Rough figures, taken from calculations and perturbed at random.

The partition energy in Al0.5Ga0.5As relative to GaAs obtained with approximate r²SCAN for Sn in place of Al or Ga at the interface of Al0.5Ga0.5As on GaAs(001) (1.56×10¹⁴ per cm²) is -0.11 eV.
Density functional theory with approximate HSE06 puts the site energy inside Si0.5Ge0.5 with respect to that inside Si for Sb_Ge or Sb_Si at the Si0.5Ge0.5/Si(111) interface (1.95 x 10^14 cm^-2) (remark: the alloy is an ordered stand-in) at 0.0 eV.
If you need the site energy inside Si0.5Ge0.5 with respect to that inside Ge for Mg in place of Ge or Si at the interface of Si0.5Ge0.5 on Ge(001) (1.55×10¹⁴ per cm²) (remark: the alloy is an ordered stand-in), approximate HSE06 gives 0.39 eV.
For a system consisting of Cu as an interstitial at the interface of AlAs on GaAs(001) (1.56×10¹⁴ per cm²), the approximate r²SCAN partition energy in AlAs relative to GaAs is -0.2 eV.
